Properties predicted by machine learning for known or invented materials (not first-principles results)

ML-r2SCAN meta-GGA predicts that Mo$_{2}$MnCuO$_{8}$ (P1, #1) has a cohesive energy of the solid of 5.29 eV/atom.